Calculated results with some random noise added

wurtzite GaN (P6_3mc), Ca_{Ga}-P_{N} pair by approximate HSE06 hybrid DFT (remark: Ca_Ga–P_N can rearrange into a lower defect) → binding energy (positive if they attract) (Fermi level at the conduction band's bottom) -0.6 eV
4H-SiC, C_{Si}-P_{Si} pair by approximate HSE06 hybrid DFT → binding energy (positive if they attract) (C_Si(0) + P_Si(+1) + 2 e⁻ → C_Si–P_Si(-1)) 0.12 eV